Estimates, from a fitted model

Columns: ML-estimated stiffness coefficient C33 [GPa]; ML-estimated polycrystalline bulk modulus [GPa]; ML-estimated atomic volume [Å³/atom]; ML-estimated heat conductivity [W/(cm K)]; ML-estimated formation enthalpy [eV/atom]
Tm0.25Er0.75 is 80 44.1 30.4 0.096 -0.09
MoCSe3 is 48.8 40.8 20.0 0.071 -0.27
CsP(LiO2)2 is 84 45.4 13.75 0.0146 -2.64
H0.02RuSe0.402O1.608 is 352 228 11.23 0.081 -1.03
YCo2B2C is 284 192 10.87 0.253 -0.49
Re3Si is 550 327 13.90 0.137 -0.16
ScC6 is 198 154 9.29 0.51 -0.06
Gd5As3 (space group P63/mcm) is 114 68 25.7 0.0257 -1.31